Estimates, from a fitted model

compound | ML-estimated highest phonon frequency [cm⁻¹]
Sn₃Rb₆KI₁₉ is 177
rhombohedral Cu₅Ba₅O₁₄ (space group R3̄m) is 613
AgBr6Cs2Tb is 192
MgBa₂₂GeS₄N₂₂ is 952
H4IBrO4 is 2906
Ca₀.₈Eu₀.₂B₆ is 1292
NiInYb₂Ge₂ is 251
Tl₂AuCs is 115
Ge0.0996Sn0.896Te (space group Fm-3m) is 55.9
BiV₃O₉ is 994
cubic Ge₀.₉₁Tl₀.₀₉ (space group Fd3̄m) is 281
Mg₄Rh₆.₇₉Cu₀.₂₁As₆ is 324
AlSc₂AsO₆ is 861
NbAlCaO₅ is 912
TiKSeN is 746
Yb₃Fe₂Si₇ is 420
Nb₂Ba₄O₉ is 798
Er3(V2N7)2 is 1018
Ag2ZrH6 is 1818
rhombohedral MnAsS₀.₇₇Se₂.₂₃ (space group R3̄) is 346
RbZnFeF6 is 598
Os₂SmC₂ is 830
Ga₃Al₄NdO₁₂ is 836
La2Cr2Si3N10 is 1108